Estimates for ideal, clean interfaces

W5Si3(110)/Ho2O2Se(0001) stack / ML-predicted r²SCAN+rVV10 (remark: this method failed a lab check: work of separation) / ideal work of separation: 1.9 J/m²
P6/mmm ThNi2(10-10) on Fm-3m PtIn2(111) / ML-predicted r²SCAN+rVV10 / ideal work of separation: 2.7 J/m²
Mo(110) bonded to FeB-type TiSi(001) / ML-predicted r²SCAN+rVV10 (remark: this method has passed no lab check, and failed one on pairs that react) / ideal work of separation: 3.9 J/m²
bcc W(100)/Ca2AsI(10-14) stack / ML-predicted r²SCAN+rVV10 (remark: this method failed a lab check: work of separation) / ideal work of separation: 1.6 J/m²
BaMoO3(110)/Hf(10-11) stack / ML-predicted r²SCAN+rVV10 / ideal work of separation: 3.2 J/m²
hexagonal C(0001)/Pt3Ge(211) stack / ML-predicted r²SCAN+rVV10 / ideal work of separation: 0.5 J/m²
Bi(01-12)/NdZn(110) stack / ML-predicted r²SCAN+rVV10 / ideal work of separation: 1.7 J/m²
TaN(11-20) [P-62m]/TiO2(100) [P4_2/mnm] stack / ML-predicted r²SCAN+rVV10 (remark: this method failed a lab check: work of separation) / ideal work of separation: 2 J/m²
Cr3Si(111)/WS2(0001) stack / ML-predicted r²SCAN+rVV10 (remark: this method failed a lab check: work of separation) / ideal work of separation: 1.5 J/m²
cubic C(111)/RbSmSe2(0001) stack / ML-predicted r²SCAN+rVV10 / ideal work of separation: 0.6 J/m²
Pt(111)/MgTe2(100) stack / ML-predicted r²SCAN+rVV10 (remark: this method failed a lab check: work of separation) / ideal work of separation: 1.9 J/m²
Pm-3n V3Si(110) on Cmcm Pd3S(110) / ML-predicted r²SCAN+rVV10 / ideal work of separation: 5.1 J/m²
SrIn2O4(001)/K2PtCl4(001) stack / ML-predicted r²SCAN+rVV10 / ideal work of separation: 0.6 J/m²
Mg(10-11)/VTc(110) stack / ML-predicted r²SCAN+rVV10 / ideal work of separation: 2.8 J/m²
CaMg2Bi2(0001)/SrSnO3(010) stack / ML-predicted r²SCAN+rVV10 / ideal work of separation: 2.1 J/m²
CoAl(110) bonded to N-terminated antiperovskite-type Ti3AlN(111) / ML-predicted r²SCAN+rVV10 (remark: this method has passed no lab check, and failed one on pairs that react) / ideal work of separation: 3.2 J/m²
P6/mmm BaAg5(11-21) on I41/a SrMoO4(101) / ML-predicted r²SCAN+rVV10 (remark: this method failed a lab check: work of separation) / ideal work of separation: 0.8 J/m²
ZrTe2(0001)/Au(111) stack / ML-predicted r²SCAN+rVV10 / ideal work of separation: 0.8 J/m²
cubic CdSe(110)/cubic CuI(100) stack / ML-predicted r²SCAN+rVV10 / ideal work of separation: 0.4 J/m²
P-6m2 NbN(10-11) on Pnma ZrGe(110) / ML-predicted r²SCAN+rVV10 / ideal work of separation: 2.8 J/m²
Pmmn RuB2(100) on R-3m RbErS2(0001) / ML-predicted r²SCAN+rVV10 (remark: this method failed a lab check: work of separation) / ideal work of separation: 0.4 J/m²
BaAg2(011)/Ta(110) stack / ML-predicted r²SCAN+rVV10 / ideal work of separation: 1.9 J/m²
Sr4As2O(101)/PbO(100) stack / ML-predicted r²SCAN+rVV10 / ideal work of separation: 0.6 J/m²
Sr3As4(110)/InN(11-20) stack / ML-predicted r²SCAN+rVV10 / ideal work of separation: 1.4 J/m²
NbPd3(001)/VTc(110) stack / ML-predicted r²SCAN+rVV10 / ideal work of separation: 5 J/m²
P4/mmm TiAlN2(001) [rock salt (100)] on Pm-3m Ni3Si(110) / ML-predicted r²SCAN+rVV10 / ideal work of separation: 3.7 J/m²
LaPd3(110)/DyH2(110) stack / ML-predicted r²SCAN+rVV10 / ideal work of separation: 2.4 J/m²
Al(111)/PbF2(111) stack / ML-predicted r²SCAN+rVV10 (remark: this method failed a lab check: work of separation) / ideal work of separation: 0.8 J/m²
V3S(110)/Yb(111) stack / ML-predicted r²SCAN+rVV10 / ideal work of separation: 2 J/m²
Rb2S(110)/BaS(100) stack / ML-predicted r²SCAN+rVV10 / ideal work of separation: 0.4 J/m²
SrSi6N8(110)/ScAlN2(100) [wurtzite (11-20)] stack / ML-predicted r²SCAN+rVV10 / ideal work of separation: 2.9 J/m²
Ra(100)/YSe(100) stack / ML-predicted r²SCAN+rVV10 / ideal work of separation: 0.5 J/m²